These calculated values have been blurred a little, so none is exact.

Within the approximate HSE06 approximation, the metastable charge-state transition level (-/2-) referenced to the VBM for Sc(Hf)-H(i) in monoclinic hafnium(IV) oxide takes the value about 2.6 eV.
Evaluating the Ec − EF at the interface for cubic ScPd3 (111)/rhombohedral LiCoO2 (0001) (remark: this method failed a lab check: a barrier's change between two metals on one substrate) with approximate r2SCAN+rVV10 with HSE06 band edges gives 1.41 eV.
Entry for Os solute in Ta at 700 K: approximate r2SCAN minimum segregation energy = about -0.3 eV.
For a system consisting of the interface of Al0.8125In0.1875N with Ga0.75Al0.25N grown on GaN(10−10) (remark: this method failed a lab check: barrier for holes), the approximate HSE06+SOC valence band step from Al0.25Ga0.75N to In0.1875Al0.8125N is -0.1 eV.
System: the point defect V(O) in zircon (ZrSiO4); functional: approximate HSE06; metastable donor ionization energy (+/0): 3.22 eV.
When C in place of Ge or Si at the interface of Si0.75Ge0.25 on Si(001) (1.69×10¹⁴ per cm²) (remark: the alloy is an ordered stand-in) is treated with approximate HSE06, the segregation energy relative to bulk silicon is -0.11 eV.
Within the approximate r2SCAN+rVV10 with HSE06 band edges approximation, the conduction band step from RbBr to Cu2CdSnTe4 for stannite Cu2CdSnTe4 (101)/cubic RbBr (110) takes the value -1.88 eV.
Approximate HSE06 | Cu on Zn's site in wurtzite ZnO (P63mc) | donor ionization energy (+/0) | 2.7 eV
The Ec − EF at the interface that approximate r2SCAN with HSE06 band edges assigns to Pd2B/InP (100) (remark: this method failed its lab check) is about 0.5 eV.
In the case of N migration by the interstitial mechanism in CdTe (F-43m, zinc-blende, charge +1, unpaired electrons: 2), the migration energy (Em) for three-dimensional transport from approximate r2SCAN is about 0.95 eV.
The approximate r2SCAN+rVV10 prediction for the ideal work of separation of L-Mg2NF (101) with a cubic Nb3Pt (100) overlayer (remark: this method failed a lab check: work of separation) is 2.03 J m⁻².
Q: What is the approximate r2SCAN charge-state transition level (2+/+) referenced to the VBM for Be(Ga)-Be(Ga) in beta-gallium sesquioxide (remark: the host may rearrange around Be_Ga–Be_Ga(+2); the host may rearrange around Be_Ga–Be_Ga(+1))? A: about -0.52 eV.
